Estimated by a model fitted to DFT

| compound | theory | remark | work of separation [J/m²] |
|---|---|---|---|
| Fm-3m VN(100) on Pnma GeS(100) | ML-estimated r2SCAN+rVV10 | this method failed a lab check: work of separation | 0.75 |
| ScPt3(110) [Pm-3m] on top of La2Zr2O7(110) [Fd-3m] | ML-estimated r2SCAN+rVV10 | this method failed a lab check: work of separation | 1.43 |
| YAg(100) [Pm-3m] on top of CaTe(100) [Fm-3m] | ML-estimated r2SCAN+rVV10 | this method failed a lab check: work of separation | 1 |
| Pm-3n Nb3Te(111) on Pm-3m VTc(111) | ML-estimated r2SCAN+rVV10 | - | 5.52 |
| AuSn(10-11) [P6_3/mmc] on top of MgAu(111) [Pm-3m] | ML-estimated r2SCAN+rVV10 | - | 1.94 |
| HgI2(001) [P4_2/nmc] on top of Sc2Si2O7(010) [C2/m] | ML-estimated r2SCAN+rVV10 | - | 0.36 |
| InS(100) [Pnnm] on top of BN(0001) [P6_3/mmc] | ML-estimated r2SCAN+rVV10 | - | 0.18 |
| Pm-3n Nb3Sn(110) on I4/mcm Fe2B(001) | ML-estimated r2SCAN+rVV10 | - | 4.61 |
| Ni2Ge(100) [Pnma] on top of VNi3(101) [I4/mmm] | ML-estimated r2SCAN+rVV10 | - | 4.57 |
| PdGa(110) [P2_13] on top of NbN(10-12) [P-6m2] | ML-estimated r2SCAN+rVV10 | - | 3.32 |
| Pd3Sn(111) [Pm-3m] on top of LiNbO2(0001) [P6_3/mmc] | ML-estimated r2SCAN+rVV10 | this method failed a lab check: work of separation | 1.18 |
| CaTi2O4(001) [Cmcm] on top of ZrSiO4(110) [I4_1/amd] | ML-estimated r2SCAN+rVV10 | this method failed a lab check: work of separation | 1.39 |
| Ga2AsP(100) [P-4m2] [zincblende (110)] on top of BaTiO3(100) [P4mm] | ML-estimated r2SCAN+rVV10 | - | 0.71 |
| P63/mmc Hf(10-10) on P-3m1 HfTe2(0001) | ML-estimated r2SCAN+rVV10 | - | 1.53 |
| P6/mmm ScB2(11-20) on Cmce Bi2TeO6(010) | ML-estimated r2SCAN+rVV10 | this method failed a lab check: work of separation | 4.15 |
| P6/mmm YGa2(10-11) on P63/mmc Nb2GaC(0001) | ML-estimated r2SCAN+rVV10 | - | 3.55 |